# Predictions of a model fitted to DFT (not calculations)

We ran ML-r2SCAN on amorphous SiO2/HfO2 with an oxide layer of 75% Li and 25% Sc (remark: a learned potential made the glass; this method failed a lab check; the HfO2 is largely crystalline) and found that its threshold-voltage change (ΔVTH) is -0.72 V. We ran ML-r2SCAN on W2Ba3TeO12(010) surface (No. 13) and found that its ionisation energy is 6.0 eV. We ran ML-r2SCAN with HSE06 band edges on the ruthenium vacancy (V_Ru) in GeRu2O6 (No. 14) (remark: further charges may be stable) and found that its (1−/0) acceptor level above the valence band is 0.9 eV. When the single-layer phosphorene/PdBi2 interface is calculated with ML-r2SCAN+rVV10 with HSE06 band edges (remark: this method failed a lab check), the n-SBH is 0.3 eV. When tetragonal Ba4Sb2O(001)/cubic GaN(100) is calculated with ML-r2SCAN+rVV10 (remark: this method failed a lab check), the work of separation is 2.1 J m⁻². When Ba3CaSc2Ta2O12 (P42/mcm) is calculated with ML-r2SCAN (remark: without LO-TO splitting), the top zone-centre optical mode is 841 1/cm. We ran ML-r2SCAN on crystalline MoPd on amorphous Al2O3 (remark: a learned potential made the glass) and found that its unrelaxed work of adhesion is 1.8 J m⁻². We ran ML-r2SCAN with hybrid band edges on a Hf0.6Ti0.4O1.45P0.36/4H-SiC gate stack (remark: a learned potential made the glass; this method failed a lab check) and found that its conduction-edge offset (insulator minus the semiconductor) is -0.1 eV. When Zn at infinite dilution in molybdenum (Mo) (No. 229) is calculated with ML-r2SCAN, the solution energy E_sol (elemental solute reference) is 0.5 eV. When Sc2Mg2WIn (P4/mmm) is calculated with ML-PBEsol, the bulk elastic modulus is 72 GPa. We ran ML-r2SCAN on BaTlLiO3 (No. 8) and found that its shear modulus G is 32 GPa. When amorphous Ta79Ti9B12 is calculated with ML-r2SCAN (remark: a learned potential made the glass), the energy of formation is 0.0 eV/atom. We ran ML-r2SCAN on Si0.66Al0.16La0.14Sr0.04Ox glass (remark: a learned potential made the glass) and found that its predicted band gap including tail states is 4.4 eV. When ammonium fluoride (NH4F) (No. 129) is calculated with ML-r2SCAN+rVV10 (remark: without LO-TO splitting), the top zone-centre optical mode is 3540 1/cm. We ran ML-r2SCAN on Ni9NbSc2 (No. 194) and found that its intraband plasma frequency is 2.5 eV. When the single-layer GeSe/Au(111) interface is calculated with ML-r2SCAN+rVV10, the rigid work of separation is 0.9 J m⁻². We ran ML-r2SCAN with hybrid band edges on a Ho0.7Al0.3O1.5/single-layer WS2 gate stack (remark: a learned potential made the glass; this method failed a lab check; 4f levels left out) and found that its conduction-edge offset (insulator minus the semiconductor) is 2.9 eV. We ran ML-r2SCAN on NiMn (Pm-3m) (remark: without LO-TO splitting) and found that its top zone-centre optical mode is 242 1/cm. When Co3CuS8 (No. 148) is calculated with ML-PBEsol, the formation energy from the elements is -0.4 eV/atom. When GaTa2SrB (No. 129) is calculated with ML-r2SCAN, the shear modulus G is 42 GPa. We ran ML-r2SCANh on ordered K0.875Li0.125NbO2F2 (No. 6) and found that its formation energy from the elements is -3.1 eV/atom. We ran ML-r2SCAN+rVV10 on SbAs3S2O6(010) surface (No. 65) (from the bulk band edges) and found that its ionisation energy is 5.9 eV. When B0.54Al0.2P0.19Li0.07Ox glass is calculated with ML-r2SCAN (remark: a learned potential made the glass), the ε(0) is 4.4. When TaTi3Si2O(211) surface (No. 227) is calculated with ML-r2SCAN, the γ_surf is 2.0 J m⁻². We ran ML-r2SCAN+rVV10 with HSE06 band edges on hexagonal Ti3Se4(10-10)/cubic InP(110) (remark: this method failed a lab check) and found that its n-SBH is 0.3 eV. We ran ML-r2SCAN on the (001) surface of Sc2InAl5 (P4/mmm) and found that its γ_surf is 1.3 J m⁻². When Bi–Zn–Sb–Te glass (17 at.% Bi, 10 at.% Zn, 4 at.% Sb and 69 at.% Te) is calculated with ML-r2SCAN+rVV10 (remark: a learned potential made the glass), the modulus of elasticity is 22 GPa. When Hg7Ge8MnSe8S8 (R3m) is calculated with ML-r2SCAN+rVV10, the bulk elastic modulus is 39 GPa. We ran ML-r2SCAN+rVV10 on CoLaSe4 in bilayer form (remark: this method failed a lab check) and found that its work of separation is 0.45 J m⁻². When Tc3Ni deposited on HfO2 is calculated with ML-r2SCAN (remark: a learned potential made the glass; this method failed a lab check), the effective metal work function is 4.2 eV. When the TaB(111)/Pt(001) interface is calculated with ML-r2SCAN+rVV10 (remark: this method failed a lab check), the work of separation is 5.2 J m⁻². When nickel(IV) oxide (NiO2) (No. 139) is calculated with ML-r2SCAN, the direction-averaged coefficient of linear thermal expansion (CLTE) at 300 K is 7 ppm/°C.